Output of a DFT surrogate for materials that may not exist:

Compound & Space group & Case & Functional & Remark & Result \\
\hline
Ti(0001) on Si-ended La2SiO5(010) (X1 oxyorthosilicate structure) & - & - & ML-r2SCAN+rVV10 & this method failed a lab check & interfacial cleavage energy 1.87 J m-2 \\
monoclinic Ra$_{8}$Sc$_{8}$VAg$_{3}$O$_{23}$ & P2$_{1}$ & - & ML-r²SCAN & - & isotopically pure average lattice thermal conductivity at 300 K (r2SCAN, BTE) 1.69 W/(m·K) \\
tetragonal PdMnGa & I4mm & - & ML-r²SCAN & - & plasma energy 6.34 eV \\
Cd(10$\bar{1}$0)–MoSSe monolayer (Se side down) interface & - & - & ML-r2SCAN+rVV10 with HSE06 band edges & this method failed a lab check & n-SBH 0.68 eV \\
Zr2Mn5Sn3 & R3m & (10-11) surface & ML-r²SCAN & - & γ$_{surf}$ 1.27 J m-2 \\
tetragonal Dy$_{2}$Ti$_{2}$O$_{5}$Se$_{2}$ & I4/mmm & Ti$_{\mathrm{Dy}}$ center & ML-r2SCAN with HSE06 band edges & further charges may be stable; 4f levels left out & trap level E$_{t}$ − E$_{v}$ (+/0) 1.06 eV \\
GaAs(110)–Zr$_{3}$Cu$_{4}$Si$_{2}$ interface & - & - & ML-r²SCAN & - & interface energy 0.44 J m-2 \\
amorphous Ge78Al15La7 oxide & - & - & ML-r2SCAN+rVV10 & a learned potential made the glass & ΔE$_{form}$ -2.05 eV per atom \\